Cu11Ir4O24 [P-3]
functional: ML-DFT-r2SCAN
modulus of elasticity in shear: 70 GPa

HfN4NaTi2 [R-3m, rhombohedral]
functional: ML-DFT-PBEsol
modulus of elasticity in shear: 119 GPa

Co5PdZr6 [Cmmm, orthorhombic]
functional: ML-DFT-r2SCAN
modulus of elasticity in shear: 59 GPa

BrClHgO3 [Pnma, orthorhombic]
functional: ML-r²SCAN+rVV10
modulus of elasticity in shear: 11 GPa

Co2Ge6Li4Pt3 [P-31m, trigonal]
functional: ML-DFT-r2SCAN
modulus of elasticity in shear: 49 GPa

Cu4Si2Y [Pnnm, orthorhombic]
functional: ML-DFT-r2SCAN
modulus of elasticity in shear: 66 GPa

Al11Mg17Pd [Cm, monoclinic]
functional: ML-DFT-r2SCAN
modulus of elasticity in shear: 28 GPa

As8Ba4SSi [I-4, tetragonal]
functional: ML-r²SCAN+rVV10
modulus of elasticity in shear: 21 GPa